1. CaGe₂Li₄N₆Sr₂ (#8): ML-r2SCAN estimated band gap 2.89 eV
2. AgCl₆RbZn₂ (#15): ML-r²SCAN+rVV10 effective mass of a hole (m*_h) 4.4 mₑ
3. V(110) bonded to rutile-structured GeO₂(110): ML-r²SCAN+rVV10 (remark: this method failed a lab check) interfacial work of separation 3.27 J/m2
4. Ra3SrYb2Mo2O12 (Pnna): ML-r²SCAN+U ΔE_f -2.95 eV/atom
5. YGaB (Pmmm): ML-r2SCAN estimated band gap 0.00 eV
6. cadmium sulphide (#225), Cd interstitial migration, ion charge: 2, path: the easiest: ML-r²SCAN on a learned potential's paths migration energy ΔE_m 0.26 eV
7. CoFeB metallic glass (atomic ratio Co:Fe:B = 48:46:6): ML-r2SCAN (remark: a learned potential made the glass) formation energy per atom 0.06 eV/atom
8. monoclinic BiS₂(101̄)/zircon-type TaBO₄(100): ML-r²SCAN+rVV10 with HSE06 band edges valence band offset ΔE_v (positive if lower in TaBO₄) 2.80 eV
9. Mg(0001) bonded to YF₃(111): ML-r²SCAN+rVV10 with HSE06 band edges Schottky barrier to the conduction band 2.83 eV
10. GaP(001) covered by MoIr₃: ML-r2SCAN interfacial energy γ 1.22 J/m2
11. a-AsSbSe (atomic ratio As:Sb:Se = 12:17:71): an ML model of a learned potential density 4.72 g/cm3
12. lead metaniobate (#62), temperature: 300: ML-r2SCAN mean κ_lat at 300 K with no phonon–isotope scattering (r2SCAN phonon BTE) 2.09 W/m·K
13. Ir₃Sc₂Ta (#166), (112̄0)-oriented surface: ML-r2SCAN E_vac − E_F 4.11 eV
14. a-Si₂₉.₁Al₅.₁O₆₅.₈: ML-r²SCAN+rVV10 (remark: a learned potential made the glass) formation energy per atom -2.98 eV/atom
15. amorphous Si58Ta33Ti9 oxide: ML-r2SCAN (remark: a learned potential made the glass) formation energy per atom -2.93 eV/atom
16. MgMn₂NiO₄ (#25): ML-r²SCAN+U ΔE_f -2.04 eV/atom
17. AuBa₃In (#69), neutral missing Au atom (V_{Au}), Au-rich: ML-r2SCAN formation energy E_f 1.55 eV
18. MgP₂Zn₂ (#115), (001)-oriented surface, from the bulk band edges: ML-HSE06 ionization potential 4.55 eV
19. Cu2Be4O5 (C2): ML-r2SCAN bulk modulus B 181 GPa
20. Sr3CdCeO6 (R-3c): ML-r2SCAN effective mass of a hole (m*_h) 3.5 mₑ
21. BiLa₃O₇ (#2), C substituting for O (C_{O}): ML-HSE06 (remark: further charges may be stable) ε(0/-) − E_v 2.51 eV
22. Li(110) bonded to Hf-terminated SrHfO₃(101): ML-r²SCAN+rVV10 with HSE06 band edges Schottky barrier to the conduction band 1.03 eV
23. B₁₂CeLi₂ (#139): ML-r2SCAN bulk modulus B 140 GPa
24. C₄I₂MoNNa₂ (#5): ML-r²SCAN+rVV10 ΔE_f -0.45 eV/atom